Predictions of a model fitted to DFT for materials that may not exist (not first-principles results)

Compound & Symmetry & Case & Method & Remark & Formation energy with Fermi level at valence band top (charge +1) [eV] \\
\hline
scandium sesquisulfide & C2/m & zirconium replacing scandium (ZrSc), growth conditions giving the lowest defect formation energy & ML-r²SCAN with HSE06 band edges & further charges may be stable & -1.68 \\
tetragonal beta-bismuth trioxide & - & lead replacing bismuth (PbBi), growth conditions giving the lowest defect formation energy & ML-r²SCAN with HSE06 band edges & further charges may be stable & 0.07 \\
AgMg$_{2}$InSe$_{4}$ & I$\bar{4}$2m & selenium vacancy (VSe), growth conditions giving the lowest defect formation energy & ML-r²SCAN with HSE06 band edges & further charges may be stable & 1.89 \\
Rb$_{2}$N$_{3}$Cl & C2/c & sulfur replacing chlorine (SCl), growth conditions giving the lowest defect formation energy & ML-r²SCAN with HSE06 band edges & further charges may be stable & 0.10 \\
diarsenic trisulfide & Pnma & interstitial hydrogen atom (H$_\text{i}$), growth conditions giving the lowest defect formation energy & ML-r²SCAN+rVV10 with HSE06 band edges & further charges may be stable & -0.01 \\
molybdenum sulfoselenide & P$\bar{6}$m2 & fluorine replacing sulfur (FS), growth conditions giving the lowest defect formation energy & ML-r²SCAN+rVV10 with HSE06 band edges & further charges may be stable & 0.98 \\
MgCd$_{4}$S$_{5}$ & R3m & aluminum replacing magnesium (AlMg), growth conditions giving the lowest defect formation energy & ML-r²SCAN+rVV10 with HSE06 band edges & further charges may be stable & -1.76 \\
Cd$_{2}$ZnSe$_{3}$ & Imm2 & iron replacing zinc (FeZn), growth conditions giving the lowest defect formation energy & ML-r²SCAN+rVV10 with HSE06 band edges & further charges may be stable & -0.49 \\